Machine-learning estimates, not calculations

With ML-estimated r2SCAN+rVV10, we obtain for the Pm-3m LuPd (110)/Im-3m W (110) interface a work of separation of 3.55 J/m².
Calculations on Li (110)/Y-terminated YB2 (0001) (aluminium diboride type) with ML-estimated r2SCAN+rVV10 (remark: this method has passed no lab check, and failed one on pairs that react) yield a work of separation of 1.4 J/m².
Calculations on Im-3m Mo(100) on P-3m1 Sb2Te(0001) with ML-estimated r2SCAN+rVV10 yield a work of separation of 2.74 J/m².
With ML-estimated r2SCAN+rVV10, we obtain for the C2/m NbSb2 (10-1)/P4_2/mnm SnO2 (101) interface (remark: this method failed a lab check: work of separation) a work of separation of 1.27 J/m².